Approximate values: calculated results with some random noise added.

Within the approximate r²SCAN+rVV10 with HSE06 band edges approximation, the conduction offset (film less substrate) for the P41212 SiO2 (101)/R-3m Ca2PI (0001) heterojunction takes the value about 0.46 eV.
The short answer is that the approximate r2SCAN migration barrier (in all three dimensions) for migration of the Zn(Ni)–V(Ni) pair in fluorite-type nickel disilicide (remark: In r2SCAN the search met a form with two or more host atoms on other elements' sites, 3.2 eV under the path's top) is about 3.11 eV.
Next is F on Te's site next to a vacancy of Cd in zinc-blende CdTe (F-43m), where approximate HSE06 puts the binding energy (positive if they attract) (between neutral defects) at about 1.74 eV.
Within approximate r²SCAN (VASP, relaxed, k points: 6), the segregation energy from the bulk for Ga for Ge in plane 5 (site 3, with 1 Ge and 3 Si as neighbours) at a contact of amorphous Ti0.50(Si,Ge)0.50 on Si0.5Ge0.5, sample 13 comes to about -0.18 eV.
Density functional theory with approximate r²SCAN+rVV10 with HSE06 band edges puts the hole barrier from the lower sheet into the upper for the MoS2/MoTeSe vdW heterojunction (remark: this method failed a lab check: barrier for holes) at about 0.55 eV.
The approximate r²SCAN (VASP, relaxed) data give the segregation energy from the bulk for indium replacing silicon at site 4 (surrounded by 2 Ti and 4 Si) in atomic plane 2 of sample 9 of an amorphous Ti0.50Si0.50 contact on silicon as -1.58 eV.
As for the N(O)-Sc(Zr) complex in monoclinic zirconium dioxide (P21/c), the lowest energy found relative to the nearest pair (charge -2, 3.88 Å apart) with approximate r2SCAN comes out at about 0.09 eV.
If you need the migration barrier (along [0 1 0]) for hafnium interstitial migration in orthorhombic yttrium fluoride (doubly positive) (remark: At the highest saddle the closed shell isn't the lowest electronic state), approximate r2SCAN gives 1.3 eV.
Going by approximate r2SCAN, the migration barrier (in all three dimensions) for migration of the Ga(Ti)–V(Ti) pair in rock-salt titanium nitride (remark: The lowest form has the vacancy as far from the guest as the definition allows, so they may repel, and be kept together only by the definition) should be 3.79 eV.
At the approximate HSE06 level, the metastable transition level above valence band (0/-1) for the C(O)-In(Hf) complex in m-hafnia is about 3.68 eV.
Note that the approximate r2SCAN partition energy (inside In0.5Ga0.5As less inside InP) for Be substituting for Ga or In at the In0.5Ga0.5As/InP(001) interface (1.43×10¹⁴ per cm²) is about -0.11 eV.
The approximate HSE06 value of the binding energy (positive if they attract) (between neutral defects) for the Mo(W)-N(Se) complex in 2H-tungsten diselenide is -0.4 eV.
Within approximate HSE06, the transition level below conduction band (0/-1) for the Mg(C)-N(C) complex in cubic diamond (carbon) comes to about 2.90 eV.
If approximate r2SCAN is used for a solid solution of mercury in palladium at a temperature of 450 K, the resulting free energy of segregation to grain boundaries is 0.0 eV.
Within the approximate r2SCAN approximation, the segregation energy at the deepest site for a solid solution of oxygen in tungsten at a temperature of 700 K takes the value about -3.63 eV.
